orthorhombic ZrO2(100) on a cubic Cu(111) substrate, coincidence cell 2 by ML-r²SCAN+rVV10 (remark: this method failed a lab check) -> W_sep 1.34 J/m2
ScMnKS3 (Cmcm) by ML-r2SCAN meta-GGA -> estimated VBM–CBM gap 1.78 eV
orthorhombic BiInO3(010)/cubic AgCl(100), coincidence cell 4 by ML-r²SCAN+rVV10 with HSE06 band edges -> Ev(BiInO3) - Ev(AgCl) -0.58 eV
ordered MoTe0.5S1.5 (P3m1) by ML-HSE06+D3 -> estimated VBM–CBM gap 0.60 eV
Ti5Si3(10−10) with a RuAl(110) overlayer by ML-r²SCAN+rVV10 (remark: this method failed a lab check) -> W_sep 4.34 J/m2
triclinic CaGe2O5(100)/monoclinic Nb2O5(111) by ML-r²SCAN+rVV10 with HSE06 band edges -> Ev(CaGe2O5) - Ev(Nb2O5) -0.30 eV
amorphous TaGeSe (atomic ratio Ta:Ge:Se = 65:21:14) by ML-r²SCAN+rVV10 (remark: a learned potential made the glass) -> energy of formation from the elements -0.21 eV atom⁻¹
PbTiO3 (Pbam) by ML-HSE06 hybrid DFT (remark: without LO-TO splitting) -> highest-frequency Γ mode without LO–TO splitting 801 cm⁻¹
IrV on amorphous SiO2 by ML-r2SCAN meta-GGA (remark: a learned potential made the glass; this method failed a lab check) -> eWF 4.29 eV
ordered LiBr0.375Cl2.625 (I4/mmm) by ML-r2SCAN meta-GGA (remark: without LO-TO splitting) -> highest-frequency Γ mode without LO–TO splitting 381 cm⁻¹
RbDyS2 (R-3m), Cu on Dy's site by ML-r²SCAN+rVV10 with HSE06 band edges (remark: further charges may be stable; 4f levels left out) -> charge-state transition level (0/-1) referenced to the VBM 1.14 eV
HfO2 covered by largely disordered Zn3Mo, interfacial oxygen 7 nm⁻² by ML-r2SCAN meta-GGA (remark: a learned potential made the glass) -> unrelaxed work of separation 2.94 J/m2
Co5V4O12 (C2/c) by ML-r²SCAN+U -> CBM effective mass 10.5 m0
ZrIr2 on AlGaN2(0001) by ML-r²SCAN with HSE06 band edges (remark: this method failed a lab check) -> n-SBH 1.60 eV
HfSiO4 covered by largely disordered LuW, interfacial oxygen 7 nm⁻² by ML-r2SCAN meta-GGA (remark: a learned potential made the glass; this method failed a lab check) -> eWF 3.69 eV
MnGe2Cl6 (C2/c) by ML-HSE06 hybrid DFT -> estimated VBM–CBM gap 4.23 eV
CdP (Pbca), neutral Cd vacancy, Cd-rich by ML-r2SCAN meta-GGA -> ΔEf 1.55 eV
Ba4La2Sc2Nb2Ga4O21 (P-1) by ML-r2SCAN meta-GGA -> formation enthalpy -3.08 eV atom⁻¹
Pb3Al2MgO10 (R-3m) by ML-r2SCAN meta-GGA -> static dielectric constant 15.6
amorphous GeTeSe (atomic ratio Ge:Te:Se = 21:56:23) by an ML model of a learned potential -> density 4.98 g/cc
hafnium in aluminum at 450 K by ML-r2SCAN meta-GGA -> ΔG_seg (bulk → GB) -0.34 eV
Li4Ta3NbO12 (R3), Hf on Ta's site, in the growth that favours it most by ML-r²SCAN with HSE06 band edges (remark: further charges may be stable) -> energy of defect formation with the Fermi level at the gap centre 0.16 eV
SrKB5O9 (P21/c) by ML-r2SCAN meta-GGA -> formation enthalpy -2.75 eV atom⁻¹
thallium monosulfide (R3m) by ML-r²SCAN and r²SCAN+rVV10 -> static dielectric constant 19.6